Calculated results with some random noise added

Task: estimate the approximate HSE result for the N–Al complex (NC–AlSi) in 4H-silicon carbide.
Answer: binding energy E_b for E_F = E_v + E_g/2 (positive if bound) 1.23 eV

Q: What does approximate HSE give for the Ge–C complex (GeSi–CO) in α-quartz silica (P3221) (remark: C_O–Ge_Si(+2) has rearranged away from the named sites; C_O–Ge_Si can rearrange into a lower defect)?
A: The (+2/0) level relative to the valence band maximum is 3.08 eV.

Q: What does approximate HSE give for the Sc–N complex (ScHf–NO) in HfO2 (hafnium oxide) (Pca21)?
A: The binding energy E_b for neutral pair from neutral constituents (positive if bound) is 1.62 eV.

Q: What does approximate HSE give for diffusion of Al-site Y via Al vacancies in Al2O3 (alumina) (R-3c) (corundum, q=-3)?
A: The migration barrier in all three dimensions is 2.2 eV.

Task: estimate the approximate HSE result for the H–P complex (H_i–P_Si) in zircon-type hafnium silicate.
Answer: binding energy E_b for P_Si^+1 + H_i^-1 ⇌ (P_Si–H_i)^0 (positive if bound) 0.57 eV

Q: What does approximate HSE give for Al on Ga's site next to a vacancy of In in InGaZnO4 (P2/m) (an ordered alloy) (remark: Al_Ga–v_In(-2) can rearrange into a lower defect; Al_Ga–v_In can rearrange into a lower defect)?
A: The (-2/-3) level's depth below the conduction band minimum is 1.71 eV.

Q: What does approximate HSE give for the N–Al complex (NO–AlZr) in monoclinic zirconia?
A: The binding energy E_b for Al_Zr^-1 + N_O^+4 ⇌ (Al_Zr–N_O)^+3 (positive if bound) is 2.98 eV.

Task: estimate the approximate HSE result for the N–Ga complex (NO–GaHf) in ordered Hf0.5Zr0.5O2 (Pc) (ordered alloy structure).
Answer: binding energy E_b for Ga_Hf^-1 + N_O^-1 ⇌ (Ga_Hf–N_O)^-2 (positive if bound) 0.14 eV

Q: What does approximate HSE give for C on Si's site next to P on Si's site in β-Si3N4 (P63/m) (remark: C_Si–P_Si(-5) can rearrange into a lower defect; C_Si–P_Si(-5) has rearranged away from the named sites; the host may rearrange around C_Si–P_Si(-5); C_Si–P_Si(-5) may not be converged; some electrons of C_Si–P_Si(-5) may be the host's own; some electrons of P_Si(-3) may be the host's own)?
A: The binding energy E_b for C_Si^-2 + P_Si^-3 ⇌ (C_Si–P_Si)^-5 (positive if bound) is 0.4 eV.

Q: What does approximate HSE give for the P–C complex (PN–CGa) in wurtzite gallium nitride (remark: C_Ga–P_N(+5) may not be converged; C_Ga–P_N(+1) can rearrange into a lower defect; C_Ga–P_N can rearrange into a lower defect)?
A: The (+5/+1) level relative to the valence band maximum is 0.67 eV.

Q: What does approximate HSE give for the W–Sn complex (WIn–SnIn) in cubic indium oxide?
A: The binding energy E_b for neutral pair from neutral constituents (positive if bound) is -0.2 eV.

Q: What does approximate HSE give for the Zr–Zr complex (ZrGa–ZrGa) in β-gallium oxide (C2/m)?
A: The binding energy E_b for Fermi level at the host's own trapped hole's level (positive if bound) is -0.21 eV.

Task: estimate the approximate HSE result for the H–B complex (H_i–B_Si) in sinoite (disilicon dinitride oxide) (remark: B_Si–H_i(-2) is lower with its parts further apart).
Answer: binding energy E_b for B_Si^-1 + H_i^-1 ⇌ (B_Si–H_i)^-2 (positive if bound) -0.76 eV

Q: What does approximate HSE give for Hf on Y's site next to a vacancy of Y in cubic Y2O3 (Ia-3)?
A: The binding energy E_b for neutral pair from neutral constituents (positive if bound) is 3.45 eV.

Q: What does approximate HSE give for a nitrogen–aluminum divacancy (VN–VAl) in 2H-aluminum nitride?
A: The (0/-1) level relative to the valence band maximum is 2.58 eV.

Task: estimate the approximate HSE result for the vacancy–Y complex (VCa–YCa) in fluorite calcium fluoride (remark: the host may rearrange around Y_Ca–v_Ca(-3); at or just beyond a band edge in HSE06).
Answer: (-1/-3) level's depth below the conduction band minimum -0.32 eV

Q: What does approximate HSE give for the vacancy–B complex (VN–BN) in h-boron nitride (remark: B_N–v_N(-2) has rearranged away from the named sites)?
A: The binding energy E_b for B_N^-1 + V_N^-1 ⇌ (B_N–V_N)^-2 (positive if bound) is 1.08 eV.

Q: What does approximate r²SCAN give for interstitial Cl diffusion in GaP (gallium phosphide) (F-43m) (zinc-blende, q=-1)?
A: The migration barrier in all three dimensions is 0.58 eV.

Q: What does approximate HSE give for the H–Re complex (H_i–Re_Mo) in 2H-molybdenum disulfide (remark: the donor level of Re_Mo is probably too deep)?
A: The binding energy E_b for neutral pair from neutral constituents (positive if bound) is 0.38 eV.

Q: What does approximate HSE give for Be on Ga's site next to Sn on In's site in CuAu-I ordered InGaAs2 (P-4m2) (an ordered alloy) (remark: Be_Ga–Sn_In(0) can rearrange into a lower defect)?
A: The binding energy E_b for E_F = E_v + E_g/2 (positive if bound) is 0.1 eV.

Task: estimate the approximate HSE result for the As–vacancy pair (VC–AsC) in cubic diamond (carbon).
Answer: binding energy E_b for E_F = E_v + E_g/2 (positive if bound) 8.51 eV

Task: estimate the approximate HSE result for the Pt–C complex (PtSi–CSi) in diamond cubic silicon.
Answer: binding energy E_b for C_Si^0 + Pt_Si^-1 ⇌ (C_Si–Pt_Si)^-1 (positive if bound) 0.62 eV